Surrogate-model predictions

With estimated r2SCAN+rVV10, we obtain for an orthorhombic ZrSi(010)/face-centered cubic Rh(110) stack a separation work of 4.68 J/m^2.
With estimated r2SCAN+rVV10, we obtain for I4/mcm CuAl2(110) on P-3m1 BaMg2Bi2(0001) (remark: this method failed a lab check: work of separation) a separation work of 1.38 J/m^2.
Calculations on a bct In(101)/cubic BaSe(100) stack with estimated r2SCAN+rVV10 (remark: this method failed a lab check: work of separation) yield a separation work of 0.54 J/m^2.
Calculations on a face-centered cubic Pt(100)/cubic CsCl(100) stack with estimated r2SCAN+rVV10 (remark: this method failed a lab check: work of separation) yield a separation work of 0.82 J/m^2.
Calculations on a tetragonal NbPd3(101)/high-temperature BaGeO3(001) stack with estimated r2SCAN+rVV10 (remark: this method failed a lab check: work of separation) yield a separation work of 1.88 J/m^2.
Calculations on a hexagonal Zr5Al3C(10-10)/monoclinic Pd7Se2(001) stack with estimated r2SCAN+rVV10 yield a separation work of 3.92 J/m^2.
Calculations on an orthorhombic ZrSi(010)/cubic Laves phase NdPt2(110) stack with estimated r2SCAN+rVV10 yield a separation work of 3.31 J/m^2.
With estimated r2SCAN+rVV10, we obtain for a tetragonal Ta2Ni(110)/orthorhombic Ge2ON2(110) stack (remark: this method failed a lab check: work of separation) a separation work of 3.78 J/m^2.
With estimated r2SCAN+rVV10, we obtain for Pmmn Cu3Ge(100) on Cmcm Hf3AlN(021) a separation work of 3.42 J/m^2.
Calculations on Fm-3m HfB12(110) on Pm-3m HoMg(110) with estimated r2SCAN+rVV10 yield a separation work of 4.08 J/m^2.
With estimated r2SCAN+rVV10, we obtain for a cubic PbS(100)/cubic Li2AgSb(100) stack a separation work of 0.73 J/m^2.
Calculations on P4/mmm FePt(001) on I41/a CaMoO4(001) with estimated r2SCAN+rVV10 (remark: this method failed a lab check: work of separation) yield a separation work of 1.65 J/m^2.
Calculations on a hexagonal Ru(10-10)/rhombohedral LiCoO2(10-14) stack with estimated r2SCAN+rVV10 (remark: this method failed a lab check: work of separation) yield a separation work of 2.71 J/m^2.
With estimated r2SCAN+rVV10, we obtain for Fm-3m Co2MnGa(111) on P-3m1 CaMg2Sb2(0001) (remark: this method failed a lab check: work of separation) a separation work of 2.18 J/m^2.
With estimated r2SCAN+rVV10, we obtain for a tetragonal MgF2(100)/tetragonal InGaSb2(112) [zincblende (110)] stack a separation work of 0.36 J/m^2.
With estimated r2SCAN+rVV10, we obtain for an orthorhombic CuTe(001)/tetragonal TaO2(110) stack a separation work of 0.45 J/m^2.
Calculations on a D8m W5Si3(110)/orthorhombic YGe(111) stack with estimated r2SCAN+rVV10 yield a separation work of 2.79 J/m^2.
With estimated r2SCAN+rVV10, we obtain for a tetragonal Ba2PbO4(112)/trigonal ZrS2(0001) stack a separation work of 0.34 J/m^2.
With estimated r2SCAN+rVV10, we obtain for a rhombohedral Zr3O(10-11)/B2 YbIn(100) stack a separation work of 2.59 J/m^2.
Calculations on W(110) on YAlO3(100) (orthorhombic perovskite structure) with estimated r2SCAN+rVV10 (remark: this method failed a lab check: a work of adhesion's change between two substrates) yield an ideal work of separation (W_sep) of 1.85 J/m^2.
Calculations on an α-Tl(10-10)/tetragonal Sn(100) stack with estimated r2SCAN+rVV10 yield a separation work of 0.87 J/m^2.
Calculations on a monoclinic ZrS3(001)/orthorhombic ZnGeN2(010) stack with estimated r2SCAN+rVV10 yield a separation work of 0.35 J/m^2.
With estimated r2SCAN+rVV10, we obtain for a face-centered cubic Ni(100)/cubic Nb3Ge(111) stack a separation work of 3.82 J/m^2.
Calculations on P4/mcc NbTe4(110) on Pm-3m ScPd3(110) with estimated r2SCAN+rVV10 yield a separation work of 2.1 J/m^2.
With estimated r2SCAN+rVV10, we obtain for a rhombohedral Bi(01-12)/cubic ZrRh3(111) stack a separation work of 2.66 J/m^2.
Calculations on a monoclinic Ir4Si5(100)/hexagonal Ta2GaC(0001) stack with estimated r2SCAN+rVV10 yield a separation work of 4.11 J/m^2.
With estimated r2SCAN+rVV10, we obtain for a hexagonal close-packed Lu(0001)/rhombohedral Ba2PCl(10-14) stack (remark: this method failed a lab check: work of separation) a separation work of 1.12 J/m^2.
Calculations on a monazite-type LaVO4(010)/monoclinic MgMoO4(110) stack with estimated r2SCAN+rVV10 yield a separation work of 0.7 J/m^2.
With estimated r2SCAN+rVV10, we obtain for a tetragonal BaWO4(112)/rhombohedral Al2O3(01-12) stack a separation work of 1.2 J/m^2.
Calculations on a body-centered cubic Mo(110)/orthorhombic HfTe5(010) stack with estimated r2SCAN+rVV10 yield a separation work of 1.75 J/m^2.
With estimated r2SCAN+rVV10, we obtain for a tetragonal TaO2(100)/body-centered cubic K(111) stack a separation work of 1.03 J/m^2.
Calculations on a rhombohedral UO2F2(0001)/cubic Ar(111) stack with estimated r2SCAN+rVV10 yield a separation work of 0.13 J/m^2.